Estimates only: a machine-learned model predicted what each named method would give, and no value below is a calculation or measurement. Some random noise has been added.

The ML-DFT-r2SCAN functional places the segregation energy (energy change on moving the dopant from inside the semiconductor to its most stable interface site) for an extra B atom between lattice sites at the junction of Ti2Cu3 and Ge(100) (remark: an idealized interface) at -3.7 eV.
Property: interfacial segregation energy; system: a single W interstitial at the junction of La and Si(110) (remark: an idealized interface); ML-DFT-r2SCAN value: about -2.5 eV.
[ML-DFT-r2SCAN] The dopant segregation energy (positive if the dopant prefers the semiconductor interior to every interface site) for the N_Ge substitutional defect at the interface that Ge(111) forms with ZrSi2 (C49) (remark: an idealized interface) is -4.1 eV.
In this work, the best-site segregation energy (interface minus semiconductor interior) for the B-on-Si substitution at the interface of Ni3Si on SiGe(100) (remark: an idealized interface) at the ML-DFT-r2SCAN level is -0.3 eV.
The predicted dopant segregation energy (positive if the dopant prefers the semiconductor interior to every interface site) for an extra Mn atom between lattice sites sitting between the Cu film and the Si(100) surface (remark: an idealized interface), using ML-DFT-r2SCAN, is about -1.9 eV.
When a substitutional S atom sitting between the Hf2Au film and the SiGe(110) surface (remark: an idealized interface) is treated with ML-DFT-r2SCAN, the dopant segregation energy (positive if the dopant prefers the semiconductor interior to every interface site) is -4.2 eV.
The entry for the Au_i defect at the plane of contact between PtZn and Si(100) (remark: an idealized interface) records the ML-DFT-r2SCAN interfacial dopant segregation energy as about -2.1 eV.
For an extra B atom between lattice sites at the buried interface of Mo3Si-covered Si(110) (remark: an idealized interface), the interface segregation energy at the ML-DFT-r2SCAN level of theory is about -4.0 eV.
For a system consisting of Be occupying one Si site at the interface that Si(100) forms with a-Ba0.8La0.2O1.1 (remark: an idealized interface; a learned potential made the glass), the ML-DFT-r2SCAN interfacial segregation energy (energy at the preferred interface site, taking the semiconductor interior as zero) is -1.8 eV.
As for the B interstitial at the interface of GdSi2 on Ge(111) (remark: an idealized interface), the bulk-to-interface transfer energy (dopant energy at the best interface site minus that in the semiconductor) with ML-DFT-r2SCAN comes out at about -3.57 eV.
Result for a single Ge atom replacing Si at the interface of Zr (hcp) on Si(111) (remark: an idealized interface), ML-DFT-r2SCAN level, interfacial segregation energy (energy at the preferred interface site, taking the semiconductor interior as zero): 0.2 eV.
Evaluating the segregation energy per dopant atom for an interstitial Zn atom at the Si(111) face beneath a layer of VIr (remark: an idealized interface) with ML-DFT-r2SCAN gives -1.8 eV.
